{"compound": "β-AlIn0.25Ga0.75O3/β-Ga2O3 on β-Al0.25In0.25Ga1.5O3(010)", "method": "an ML model of a dielectric-dependent hybrid + SOC", "remark": "this method failed a lab check", "VBO (β-AlIn0.25Ga0.75O3 − β-Ga2O3) [eV]": -0.09}
{"compound": "interface of β-Al0.75In0.5Ga0.75O3 with β-ScInO3, coherently strained to (−201)-oriented β-Al0.5Ga1.5O3", "method": "an ML model of a dielectric-dependent hybrid + SOC", "remark": "this method failed a lab check", "VBO (β-Al0.75In0.5Ga0.75O3 − β-ScInO3) [eV]": -0.27}
{"compound": "interface of lead titanate with PbHf0.25Ti0.75O3, coherently strained to (001)-oriented LaAlO3", "method": "an ML model of a dielectric-dependent hybrid + SOC", "remark": "this method failed a lab check", "VBO (PbTiO3 − PbHf0.25Ti0.75O3) [eV]": 0.06}
{"compound": "SrSnO3/Sr0.5Pb0.5Sn0.75Ti0.25O3 on BaTiO3(001)", "method": "an ML model of a dielectric-dependent hybrid + SOC", "remark": "this method failed a lab check", "VBO (SrSnO3 − Sr0.5Pb0.5Sn0.75Ti0.25O3) [eV]": -1.36}
{"compound": "interface of β-Y2O3 with β-Al0.5Ga1.5O3, coherently strained to (010)-oriented β-Ga2O3", "method": "an ML model of a dielectric-dependent hybrid + SOC", "remark": "this method failed a lab check", "VBO (β-Y2O3 − β-Al0.5Ga1.5O3) [eV]": -0.04}
{"compound": "interface of lanthanum scandate with BaSn0.25Ge0.75O3, coherently strained to (001)-oriented BiInO3", "method": "an ML model of a dielectric-dependent hybrid + SOC", "remark": "this method failed a lab check", "VBO (LaScO3 − BaSn0.25Ge0.75O3) [eV]": -0.05}
{"compound": "interface of potassium tantalate with bismuth indate, coherently strained to (001)-oriented GdScO3", "method": "an ML model of a dielectric-dependent hybrid + SOC", "remark": "this method failed a lab check", "VBO (KTaO3 − BiInO3) [eV]": -0.89}
{"compound": "interface of β-Al0.5In0.5GaO3 with β-Al1.5Ga0.5O3, coherently strained to (001)-oriented β-Al0.75Ga1.25O3", "method": "an ML model of a dielectric-dependent hybrid + SOC", "remark": "this method failed a lab check", "VBO (β-Al0.5In0.5GaO3 − β-Al1.5Ga0.5O3) [eV]": 0.63}
{"compound": "interface of Sr0.5Ca0.5TiO3 with sodium tantalate, coherently strained to (001)-oriented SrTiO3", "method": "an ML model of a dielectric-dependent hybrid + SOC", "remark": "this method failed a lab check", "VBO (Sr0.5Ca0.5TiO3 − NaTaO3) [eV]": 0.54}
{"compound": "β-Al0.5In0.25Ga1.25O3/β-Al1.25Ga0.75O3 on β-Al0.5In0.25Ga1.25O3(001)", "method": "an ML model of a dielectric-dependent hybrid + SOC", "remark": "this method failed a lab check", "VBO (β-Al0.5In0.25Ga1.25O3 − β-Al1.25Ga0.75O3) [eV]": 0.26}
{"compound": "interface of Ca0.5Pb0.5TiO3 with NaTa0.5Sb0.5O3, coherently strained to (001)-oriented PrScO3", "method": "an ML model of a dielectric-dependent hybrid + SOC", "remark": "this method failed a lab check", "VBO (Ca0.5Pb0.5TiO3 − NaTa0.5Sb0.5O3) [eV]": 1.59}
{"compound": "interface of lanthanum indate with sodium antimonate, coherently strained to (001)-oriented Sr0.5Pb0.5TiO3", "method": "an ML model of a dielectric-dependent hybrid + SOC", "remark": "this method failed a lab check", "VBO (LaInO3 − NaSbO3) [eV]": 0.99}